A fitted model's guesses for known or invented materials (not calculations):

When LiNa₂VSe₄ (space group No. 121) is calculated with ML-r2SCAN+rVV10 shifted to the HSE06 gap, the refractive index for 589 nm light polarised normal to the c axis is 3.10. We ran ML-r2SCAN+rVV10 shifted to the HSE06 gap on potassium hexabromohafnate (space group No. 148) and found that its refractive index for 589 nm light polarised normal to the c axis is 1.93. When NiTc₂O₈ (space group No. 164) is calculated with ML-r2SCAN+rVV10 shifted to the HSE06 gap, the refractive index for 589 nm light polarised normal to the c axis is 2.23. When CaNiPt3O8 (space group R-3m) is calculated with ML-r2SCAN+U shifted to the HSE06 gap, the refractive index for 589 nm light polarised normal to the c axis is 2.42. When MgZn₂N₂ (space group No. 164) is calculated with ML-r2SCAN shifted to the HSE06 gap, the refractive index for 589 nm light polarised normal to the c axis is 2.74. We ran ML-r2SCAN+rVV10 shifted to the HSE06 gap on K2CoGeS4 (space group I-42m) and found that its refractive index for 589 nm light polarised normal to the c axis is 2.17. We ran ML-r2SCAN+rVV10 shifted to the HSE06 gap on LaNa₃Cl₆ (space group No. 148) and found that its refractive index for 589 nm light polarised normal to the c axis is 1.64. We ran ML-r2SCAN shifted to the HSE06 gap on CaZn₃CrPbF₁₄ (space group No. 148) and found that its refractive index for 589 nm light polarised normal to the c axis is 1.55. When ordered Bi₂Te₁.₅Se₁.₅ (space group No. 160) is calculated with ML-r2SCAN shifted to the HSE06 gap with spin–orbit coupling, the refractive index for 589 nm light polarised normal to the c axis is 5.31. When TlSrHS (space group No. 166) is calculated with ML-r2SCAN shifted to the HSE06 gap with spin–orbit coupling, the refractive index for 589 nm light polarised normal to the c axis is 2.87. When Ba₄La₂Pt₃Nb₂O₁₈ (space group No. 166) is calculated with ML-r2SCAN shifted to the HSE06 gap, the refractive index for 589 nm light polarised normal to the c axis is 2.35. When Ca₅Re₄Tc₆O₄₀ (space group No. 189) is calculated with ML-r2SCAN+rVV10 shifted to the HSE06 gap, the refractive index for 589 nm light polarised normal to the c axis is 2.06. When PrAcCr₂O₈ (space group No. 119) is calculated with ML-r2SCAN+U shifted to the HSE06 gap, the refractive index for 589 nm light polarised normal to the c axis is 2.08. We ran ML-r2SCAN+U shifted to the HSE06 gap on TiTaNbO₆ (space group No. 102) and found that its refractive index for 589 nm light polarised normal to the c axis is 2.36. When ammonium fluosilicate (space group No. 87) is calculated with ML-r2SCAN shifted to the HSE06 gap, the refractive index for 589 nm light polarised normal to the c axis is 1.41. When MgSnN2 (space group I41/amd) is calculated with ML-r2SCAN shifted to the HSE06 gap, the refractive index for 589 nm light polarised normal to the c axis is 2.55.